# Surrogate-model predictions for materials that may not exist

crystal; space group; system; functional; remark; result
glassy Y₁₈.₅Ti₁₁Sc₈.₃O₆₂.₂; -; -; ML-DFT (r2SCAN); a learned potential made the glass; predicted gap with tail states 3.48 eV
Zn(OH)Br; Pnma; -; ML-DFT (r2SCAN); -; shear modulus 13.5 GPa
Ru₂V₃O₁₀; P2₁/c; -; ML-DFT (r2SCAN); -; bulk modulus 256 GPa
In₂AlP₃; I4̄m2; Si incorporated on the Al sublattice (Si(Al)); an ML model of the study of a defect (r2SCAN, against HSE06's band edges, with one trapped carrier's self-interaction removed); further charges may be stable; defect's formation energy in mid-gap, under the growth that favours it 0.26 eV